Neither calculated nor measured, every value below is a machine-learned model's estimate of what the named method would find. Some random noise has been added.

The surrogate HSE06 functional places the capture energy (drop in energy on adding one neutral interstitial to the neutral cluster) for germanium containing interstitial O attached to a complex of one vacancy and one Si on adjoining lattice sites at about 2.8 eV.
Based on surrogate HSE06, the pair dissociation energy (energy needed to split the neutral pair into isolated neutral defects) for one B atom in place of a host Ge atom immediately neighbouring S occupying one Ge site in SiGe is estimated at 1.48 eV.
For a system consisting of vanadium on a host lattice site and the Nb_Si substitutional defect in adjacent positions in the silicon lattice (remark: all defects neutral), the surrogate HSE06 defect-pair binding energy is 2.3 eV.
Going by surrogate HSE06, the defect-pair binding energy (all species neutral, positive for attraction) for a pair of adjacent defects in SiGe comprising an interstitial vanadium atom and N occupying one Ge site should be about 2.3 eV.
Q: What is the surrogate HSE06 cluster binding energy (isolated neutral vacancy and dopants minus the neutral cluster) for the dopant-decorated vacancy GeAl3V in silicon? A: 3.8 eV.
Surrogate HSE06 predicts the binding energy (cost of moving the two defects far apart, all species neutral) for SiGe containing Na occupying one Ge site and substitutional S on the Si site as nearest neighbours to be about 2.9 eV.
The value we adopt for the surrogate HSE06 capture energy (drop in energy on adding one neutral interstitial to the neutral cluster) of the defect in Ge made by adding a single Au interstitial to the vacancy-centred BiV cluster is 3.8 eV.
For the vacancy-centred Bi2SV cluster in Ge (Fd-3m), we find the surrogate HSE06 full dissociation energy (cost of separating the cluster into a vacancy and individual dopants, all neutral) to be 5.5 eV.
Here the pair binding strength (energy by which the neutral pair lies below its separate neutral constituents) for a complex of an interstitial Sc atom and the B-on-Si substitution at nearest-neighbour separation in SiGe, ordered as zinc blende (the real alloy is random) is given by surrogate HSE06 as 1.6 eV.
Estimated incremental binding energy (separate cluster and interstitial minus the combined complex, all neutral) for the vacancy-centred BV cluster in germanium after capturing the B interstitial (surrogate HSE06): 5.7 eV.
In the case of a vacancy on the Si sublattice in the first coordination shell of one Sc atom in place of a host Si atom in SiGe, ordered as zinc blende (the real alloy is random), the neutral complex binding energy from surrogate HSE06 is about 2.56 eV.
Modelling a single Ru interstitial bound to a vacancy whose nearest neighbours include one S in Si (Fd-3m) with surrogate HSE06, one finds that the sequential binding energy (energy with which the preformed neutral cluster holds one further neutral interstitial) is about 3.6 eV.
If you need the defect-pair binding energy for Cr at an interstitial site immediately neighbouring a substitutional Be atom in Si (remark: all defects neutral), surrogate HSE06 gives 2.5 eV.
The predicted binding energy (drop in energy from two distant neutral defects to one neutral pair) for Ga substituting for Ge directly beside the Ru interstitial in Ge, using surrogate HSE06, is about 1.3 eV.
The defect binding energy (pair and separate parts all uncharged, positive means bound) that surrogate HSE06 assigns to the As-on-Ge substitution and Ca at a site normally held by Si side by side in SiGe (F-43m) is about 1.8 eV.
What does surrogate HSE06 give for the interstitial trapping energy of the C_i defect added to the dopant-decorated vacancy Se3V in germanium (remark: all defects neutral)? 1.32 eV.
Surrogate HSE06 pair dissociation energy (energy needed to split the neutral pair into isolated neutral defects) for interstitial N and Bi at a site normally held by Si side by side in SiGe: 0.76 eV.
What does surrogate HSE06 give for the neutral-interstitial binding energy of the complex formed when the Nb interstitial joins the dopant-decorated vacancy C2V in silicon? 4.2 eV.
